crystal & functional & remark & modulus of elasticity in tension [GPa] \\
\hline
Si-In-Ga-O glass (cation ratio Si:In:Ga = 52:35:13) & ML-r2SCAN+rVV10 & a learned potential made the glass & 80 \\
Si$_{0.208}$C$_{0.792}$:H glass (28 at.% H, 2.279 g/cc) & ML-r2SCAN+rVV10 & a learned potential made the glass & 176 \\
Si-Al-B-Nb-O glass (cation ratio Si:Al:B:Nb = 42:27:22:9) & ML-r2SCAN+rVV10 & a learned potential made the glass & 63 \\
Si-Sn-Zn-O glass (cation ratio Si:Sn:Zn = 36:32:32) & ML-r2SCAN+rVV10 & a learned potential made the glass & 90 \\
Mg-Hf-Zr-O glass (cation ratio Mg:Hf:Zr = 56:26:18) & ML-r2SCAN+rVV10 & a learned potential made the glass & 136 \\
Si$_{33.9}$Sr$_{2.9}$O$_{48}$N$_{15.2}$ glass & ML-r2SCAN+rVV10 & a learned potential made the glass & 96 \\
C:H glass (53 at.% H, 1.337 g/cc) & ML-r2SCAN+rVV10 & a learned potential made the glass & 36 \\
Nb-Ta-Zr-Si-O glass (cation ratio Nb:Ta:Zr:Si = 73:11:10:6) & ML-r2SCAN+rVV10 & a learned potential made the glass & 72 \\
SiC$_{0.396}$N$_{0.491}$ glass (2.856 g/cc) & ML-r2SCAN+rVV10 & a learned potential made the glass & 252 \\
glassy cobalt-iron-boron (65 at.% Co, 16 at.% Fe and 19 at.% B) & ML-r2SCAN & a learned potential made the glass; the modulus is about 15% above a fully relaxed glass's & 177 \\
amorphous Zr40Al35Hf25 oxynitride with 14% N & ML-r2SCAN+rVV10 & a learned potential made the glass & 151 \\
silicon-antimony-tellurium-selenium glass (37 at.% Si, 10 at.% Sb, 31 at.% Te and 22 at.% Se) & ML-r2SCAN+rVV10 & a learned potential made the glass & 22 \\
amorphous B81Si19 oxynitride with 17% N & ML-r2SCAN+rVV10 & a learned potential made the glass & 47 \\
Hf$_{28.2}$Al$_{3.1}$Zr$_{3.1}$O$_{62.3}$N$_{3.3}$ glass & ML-r2SCAN+rVV10 & a learned potential made the glass & 154 \\
glassy iron-tungsten-silicon-boron (68 at.% Fe, 6 at.% W, 16 at.% Si and 10 at.% B) & ML-r2SCAN & a learned potential made the glass; the modulus is about 15% above a fully relaxed glass's & 168 \\
Te-Ti-Ta-Si-O glass (cation ratio Te:Ti:Ta:Si = 38:28:20:14) & ML-r2SCAN+rVV10 & a learned potential made the glass & 68 \\